ML-HSE06 gives an oxygen interstitial in monoclinic Ga4TiO8 (gallium titanium oxide) (C2/m, no. 12) (remark: further charges may be stable) a trap level Et − Ev (+1/0) of 1.67 eV.

ML-r²SCAN+rVV10 predicts that R-3 CaMgC2O6(10-14) on Fm-3m CaF2(111), fit 2 (remark: this method failed a lab check) has an interface separation energy of 0.72 J m⁻².

ML-r2SCAN predicts that monoclinic MgCdS2 (magnesium cadmium sulfide) (C2/m, no. 12) has a hole effective mass of 0.82 m₀.

ML-r²SCAN+rVV10 predicts that the neutral cadmium vacancy in monoclinic Cd6Te5Se (Cm, no. 8) (Cd-rich) has a formation enthalpy of 2.72 eV.

ML-r2SCAN predicts that triclinic BeCN2 (P-1, no. 2) has an E_form of -0.48 eV per atom.

ML-r²SCAN+rVV10 with HSE06 band edges predicts that fluorine replacing oxygen in orthorhombic Nb2PO10 (P21212, no. 18) (in the growth that favours it most) (remark: further charges may be stable) has a formation energy (EF = Eg/2) of -0.12 eV.

ML-r2SCAN gives SrMo2O4(PO4)2 (P21/c) a total (electronic + ionic) dielectric constant of 10.9.

ML-r²SCAN+rVV10 gives the neutral selenium vacancy in tetragonal LiBiSe2 (lithium bismuth selenide) (I41/amd, no. 141) (Se-rich) a formation enthalpy of 1.88 eV.

ML-r²SCAN+rVV10 predicts that the monolayer indium monoselenide/tantalum diselenide interface has an energy per unit area to separate the interface into unrelaxed slabs of 0.24 J m⁻².

ML-G0W0 with spin-orbit coupling gives orthorhombic Ga4Bi4Te3S9 (Ama2, no. 40) an estimated electronic band gap of 1.82 eV.

ML-r²SCAN+rVV10 predicts that tetragonal SrSnCl4 (strontium tin chloride) (I-4m2, no. 119) (at 300 K) has a lattice thermal conductivity κl in the absence of isotopic disorder of 0.91 W/(m·K).

ML-r²SCAN+rVV10 with HSE06 band edges gives hexagonal Ti2InN (0001) deposited on cubic potassium chloride (100) (remark: this method failed a lab check) an electron Schottky barrier of 1.07 eV.

ML-r2SCAN predicts that the (100) face of orthorhombic intermetallic RuCu3 (Pmmn, no. 59) has a specific surface energy of 1.83 J m⁻².

ML-r2SCAN predicts that orthorhombic intermetallic InZr2Ni (Cmcm, no. 63) has an E_form of -0.38 eV per atom.

ML-r²SCAN with HSE06's shift predicts that a-Si0.7Al0.3OxNy (N/(N+O) = 0.54) (remark: a learned potential made the glass; this method failed a lab check) has an estimated optical gap E_opt from Tauc extrapolation of 5.10 eV.

ML-r2SCAN gives ScZn5 (P6/mmm) an estimated electronic band gap of 0.00 eV.